Surrogate-model predictions

* cubic SrMg(100)/tetragonal MoSi₂(101) interface: ML-predicted r2SCAN+rVV10 work of separation W_sep 2.55 J/m²
* tetragonal TiH₂(112)/hexagonal ZnO(10-10) interface: ML-predicted r2SCAN+rVV10 (remark: this method failed a lab check: work of separation) work of separation W_sep 1.7 J/m²
* rhombohedral Al₂O₃(0001)/4H-CdBr₂(0001) interface: ML-predicted r2SCAN+rVV10 work of separation W_sep 0.34 J/m²
* tetragonal CuAlS₂(110)/orthorhombic GdAlO₃(001) interface: ML-predicted r2SCAN+rVV10 work of separation W_sep 1.79 J/m²
* tetragonal Nb₅Se₄(100)/fcc Cu(100) interface: ML-predicted r2SCAN+rVV10 work of separation W_sep 0.96 J/m²
* cubic Nb₃Sn(110)/rhombohedral Sr₃P₂O₈(01-12) interface: ML-predicted r2SCAN+rVV10 (remark: this method failed a lab check: work of separation) work of separation W_sep 1.51 J/m²
* monoclinic Pd₇Se₂(001)/orthorhombic Bi₂GeO₅(110) interface: ML-predicted r2SCAN+rVV10 (remark: this method failed a lab check: work of separation) work of separation W_sep 0.94 J/m²
* cubic TmMg(100)/cubic Ba₃SnO(100) interface: ML-predicted r2SCAN+rVV10 work of separation W_sep 1.72 J/m²
* tetragonal V₈N(100)/cubic ScPdSb(100) interface: ML-predicted r2SCAN+rVV10 (remark: this method failed a lab check: work of separation) work of separation W_sep 2.84 J/m²
* hexagonal Ni₃N(11-21)/tetragonal Sn(110) interface: ML-predicted r2SCAN+rVV10 work of separation W_sep 2.73 J/m²
* R-3m NaYS2(0001) on P21/m PbTi3O7(101): ML-predicted r2SCAN+rVV10 work of separation W_sep 0.69 J/m²
* cubic SrHg(100)/cubic TiN(100) interface: ML-predicted r2SCAN+rVV10 work of separation W_sep 1.04 J/m²